Machine-learning estimates, not calculations

hexagonal Ta4AlC3(0001) with a cubic zirconium dodecaboride (111) overlayer | estimated r2SCAN+rVV10 | ideal work of separation (W_sep) 7.34 J/m2
trigonal cadmium metaarsenate (10-11) with an orthorhombic Hf3AlN(010) overlayer | estimated r2SCAN+rVV10 (remark: this method failed a lab check: work of separation) | ideal work of separation (W_sep) 4.68 J/m2
R-3 ZnPdF6(01-12) on P3221 SiO2(10-10) | estimated r2SCAN+rVV10 | ideal work of separation (W_sep) 2.82 J/m2
A15 Nb3Te(110) with a cubic Laves phase YNi2(100) overlayer | estimated r2SCAN+rVV10 | ideal work of separation (W_sep) 3.64 J/m2
tetragonal niobium phosphide (101) with a cubic tantalum carbide (100) overlayer | estimated r2SCAN+rVV10 | ideal work of separation (W_sep) 2.18 J/m2
Pm-3m CoAl(110) on Pm-3m BaSnO3(100) | estimated r2SCAN+rVV10 (remark: this method failed a lab check: work of separation) | ideal work of separation (W_sep) 2.26 J/m2
Re(0001) on BeO(11−20) (wurtzite structure) | estimated r2SCAN+rVV10 (remark: this method failed a lab check: a work of adhesion's change between two substrates) | separation work 1.12 J/m2
P63/mmc Zr(10-11) on Im-3m Na(100) | estimated r2SCAN+rVV10 | ideal work of separation (W_sep) 1.11 J/m2
trigonal aluminum phosphate (10-10) with a rhombohedral MgPdF6(01-12) overlayer | estimated r2SCAN+rVV10 | ideal work of separation (W_sep) 1 J/m2
α-Ta(110) with a body-centered cubic molybdenum(100) overlayer | estimated r2SCAN+rVV10 | ideal work of separation (W_sep) 4.86 J/m2
cubic neodymium monoselenide (100) with a hexagonal magnesium diboride (10-11) overlayer | estimated r2SCAN+rVV10 | ideal work of separation (W_sep) 1.43 J/m2
β-MoTe2(001) with a hexagonal molybdenum phosphide (0001) overlayer | estimated r2SCAN+rVV10 | ideal work of separation (W_sep) 2.21 J/m2